monolayer PtSe2 on IrO2(110)
functional: ML-r2SCAN+rVV10 with HSE06 band edges
remark: this method failed a lab check
φBn: 1.1 eV

monolayer HfSe2 on PtTe
functional: ML-r2SCAN+rVV10 with HSE06 band edges
remark: this method failed a lab check
φBn: 0.3 eV

1L BiOBr on an As(01-12) electrode
functional: ML-r2SCAN+rVV10 with HSE06 band edges
remark: this method failed a lab check
φBn: -0.2 eV

1L SnS2 on a ZrSiS electrode
functional: ML-r2SCAN+rVV10 with HSE06 band edges
remark: this method failed a lab check
φBn: 0.3 eV

monolayer MoSSe (Se side down) on PdBi2
functional: ML-r2SCAN+rVV10 with HSE06 band edges
remark: this method failed a lab check
φBn: 0.5 eV

1L BiOBr on a Tl(10-10) electrode
functional: ML-r2SCAN+rVV10 with HSE06 band edges
remark: this method failed a lab check
φBn: -0.5 eV

monolayer α-In2Se3 (octahedral In down) on ZrSiS
functional: ML-r2SCAN+rVV10 with HSE06 band edges
remark: this method failed a lab check
φBn: -0.2 eV

1L BiOI on an Au(111) electrode
functional: ML-r2SCAN+rVV10 with HSE06 band edges
remark: this method failed a lab check
φBn: -0.2 eV